Approximate values from a learned model for materials that may not exist (not simulated directly):

We ran ML-r²SCAN with HSE06 band edges on iron substituting for erbium in ErMoO4F (space group P21/c, no. 14) (Δμ at the growth limit of lowest defect ΔHf) (remark: further charges may be stable) and found that its defect formation energy E^f for a mid-gap Fermi level is 1.60 eV.

We ran ML-r²SCAN with HSE06 band edges on Bi_As in cobalt triarsenide (CoAs3) (space group Im-3, cubic) (growth conditions most conducive to defect formation) (remark: further charges may be stable) and found that its defect formation energy E^f for a mid-gap Fermi level is 0.81 eV.

When Sb_S in Mg2ZnS3 (space group Cc, monoclinic) is calculated with an ML model of the study of a defect (r²SCAN, against HSE06's band edges) (remark: further charges may be stable), the formation energy of the defect with the Fermi level at mid-gap, under growth conditions that favour it is 2.02 eV.

When Sr vacancy in SrMg2(AsO4)2 (space group P21/c) (in the growth that favours it most) is calculated with ML-r²SCAN with HSE06 band edges (remark: further charges may be stable), the defect formation energy E^f for a mid-gap Fermi level is 2.55 eV.

We ran ML-r²SCAN with HSE06 band edges on As on S's site in Ge3Ir2S3 (space group R-3) (in the growth that favours it most) (remark: further charges may be stable) and found that its defect formation energy E^f for a mid-gap Fermi level is -0.26 eV.

We ran ML-r²SCAN with HSE06 band edges on F_S in Cu2ZnSnSeS3 (space group P1, triclinic) (growth conditions most conducive to defect formation) (remark: further charges may be stable) and found that its defect formation energy E^f for a mid-gap Fermi level is 1.24 eV.

When Dy_Mg in Mg2CdTe3 (space group Cc, monoclinic) (growth conditions most conducive to defect formation) is calculated with ML-r²SCAN+rVV10 with HSE06 band edges (remark: further charges may be stable), the defect formation energy E^f for a mid-gap Fermi level is 0.98 eV.

When interstitial Be in CaAsTe (space group Pnma) is calculated with an ML model of the study of a defect (r²SCAN, against HSE06's band edges) (remark: further charges may be stable), the formation energy of the defect with the Fermi level at mid-gap, under growth conditions that favour it is 2.05 eV.

We ran ML-r²SCAN with HSE06 band edges on O vacancy in SrSiO3 (space group Pnma) (in the growth that favours it most) (remark: further charges may be stable) and found that its defect formation energy E^f for a mid-gap Fermi level is 0.46 eV.

We ran ML-r²SCAN with HSE06 band edges on Nd on Na's site in NaLi3SiO4 (space group I41/a) (in the growth that favours it most) (remark: further charges may be stable) and found that its defect formation energy E^f for a mid-gap Fermi level is -0.15 eV.

When As_In in luzonite-type InGa3As4 (growth conditions most conducive to defect formation) is calculated with ML-r²SCAN with HSE06 band edges (remark: further charges may be stable), the defect formation energy E^f for a mid-gap Fermi level is 1.19 eV.

When v_S in CdAl4As4S (space group R3m, rhombohedral) is calculated with an ML model of the study of a defect (r²SCAN+rVV10, against HSE06's band edges) (remark: further charges may be stable), the formation energy of the defect with the Fermi level at mid-gap, under growth conditions that favour it is 1.21 eV.